Ta4Ca2N (P-3m1)
functional: ML-r2SCAN meta-GGA
phonon-limited resistivity at 300 K: 34.8 μΩ cm

RuSi (Pm-3m)
functional: ML-r2SCAN meta-GGA
phonon-limited resistivity at 300 K: 4.45 μΩ cm

Er4V2CuS7 (Cmmm)
functional: ML-DFT (PBEsol)
phonon-limited resistivity at 300 K: 92 μΩ cm

YSc4N4 (I4/m)
functional: ML-r2SCAN meta-GGA
phonon-limited resistivity at 300 K: 22.7 μΩ cm

Pr2Ta2MnCo7B5 (Amm2)
functional: ML-PBEsol+SOC
phonon-limited resistivity at 300 K: 83 μΩ cm

Y10Sb2Te3As5 (C2/m)
functional: ML-r2SCAN meta-GGA
phonon-limited resistivity at 300 K: 27.4 μΩ cm

Zr5ZnSn3 (P63/mcm)
functional: ML-r2SCAN meta-GGA
phonon-limited resistivity at 300 K: 64 μΩ cm

ScAgGa2 (Pnma)
functional: ML-DFT (PBEsol)
phonon-limited resistivity at 300 K: 43.3 μΩ cm

Th2TcMn3 (R-3m)
functional: ML-r2SCAN meta-GGA
phonon-limited resistivity at 300 K: 70 μΩ cm

Zr6AuIn (P4/mmm)
functional: ML-r2SCAN meta-GGA
phonon-limited resistivity at 300 K: 50 μΩ cm

Hf2Zr7Ta2N4O (C2)
functional: ML-PBEsol+SOC
phonon-limited resistivity at 300 K: 57 μΩ cm

Mg2ZrPt2Rh (P4/mmm)
functional: ML-r2SCAN meta-GGA
phonon-limited resistivity at 300 K: 9.0 μΩ cm

CuZn (P-6m2)
functional: ML-r2SCAN meta-GGA
phonon-limited resistivity at 300 K: 4.7 μΩ cm

Ca6Y2Fe10Ni3Ag3 (C2/m)
functional: ML-r2SCAN meta-GGA
phonon-limited resistivity at 300 K: 51 μΩ cm

Y2Mg5Ta5Pt2 (P3m1)
functional: ML-r2SCAN meta-GGA
phonon-limited resistivity at 300 K: 52 μΩ cm

Hf4Cr3N (Pm-3m)
functional: ML-r2SCAN meta-GGA
phonon-limited resistivity at 300 K: 64 μΩ cm

Sc3GeN2 (P-3m1)
functional: ML-PBEsol+SOC
phonon-limited resistivity at 300 K: 25.3 μΩ cm

Sc6Te2S (C2/m)
functional: ML-r2SCAN meta-GGA
phonon-limited resistivity at 300 K: 78 μΩ cm

YPtAu2 (I4/mmm)
functional: ML-DFT (PBEsol)
phonon-limited resistivity at 300 K: 9.7 μΩ cm

ZrTi2ZnC (Pmm2)
functional: ML-DFT (PBEsol)
phonon-limited resistivity at 300 K: 50 μΩ cm

Dy2MgGe2 (P4/mbm)
functional: ML-r2SCAN meta-GGA
phonon-limited resistivity at 300 K: 35.8 μΩ cm

Fe7P4 (C2/m)
functional: ML-DFT (PBEsol)
phonon-limited resistivity at 300 K: 158 μΩ cm

Li2ScPb (F-43m)
functional: ML-r2SCAN meta-GGA
phonon-limited resistivity at 300 K: 41.0 μΩ cm

Pt2Be (P-3m1)
functional: ML-r2SCAN meta-GGA
phonon-limited resistivity at 300 K: 4.9 μΩ cm